compound, functional, remark, per-atom formation energy [eV/atom]
a-SiAlBTiOx (Si:Al:B:Ti = 35:31:19:15), ML-r2SCAN+rVV10, a learned potential made the glass, -2.98
"a-Sr-Ta-Si-O-N (cation ratio Sr:Ta:Si = 34:34:32, N/(N+O) = 0.31)", ML-r2SCAN+rVV10, a learned potential made the glass, -2.56
amorphous Fe59B35Y6, ML-r2SCAN, a learned potential made the glass, -0.05
a-MgYOx (Mg:Y = 92:8), ML-r2SCAN+rVV10, a learned potential made the glass, -2.90
"a-Si-Ta-O-N (cation ratio Si:Ta = 55:45, N/(N+O) = 0.08)", ML-r2SCAN+rVV10, a learned potential made the glass, -2.80
"Co–La–P amorphous alloy (66 at.% Co, 14 at.% La and 20 at.% P)", ML-r2SCAN, a learned potential made the glass, -0.30
"Ta–Y–Fe amorphous alloy (72 at.% Ta, 21 at.% Y and 7 at.% Fe)", ML-r2SCAN, a learned potential made the glass, 0.26
amorphous Sn50Zr23In20Al7 oxide, ML-r2SCAN+rVV10, a learned potential made the glass, -2.30
"a-Ge–Si–Te–Se (26 at.% Ge, 18 at.% Si, 14 at.% Te and 42 at.% Se)", ML-r2SCAN+rVV10, a learned potential made the glass, -0.18
a-ScHfYOx (Sc:Hf:Y = 46:46:8), ML-r2SCAN+rVV10, a learned potential made the glass, -3.77
a-Si–Te (55 at.% Si and 45 at.% Te), ML-r2SCAN+rVV10, a learned potential made the glass, 0.08
"a-Ti–As–Te (43 at.% Ti, 34 at.% As and 23 at.% Te)", ML-r2SCAN+rVV10, a learned potential made the glass, -0.55